These calculated values have been blurred a little, so none is exact

cubic diamond (carbon), silicon–aluminum defect pair (Si_C–Al_C) / approximate DFT-HSE06 / (0/1+) CTL above the VBM: 2.5 eV
alpha-aluminium oxide (#167), copper–nitrogen defect pair (Cuᵢ–N_O) / approximate DFT-HSE06 / (0/1+) CTL above the VBM: 3.8 eV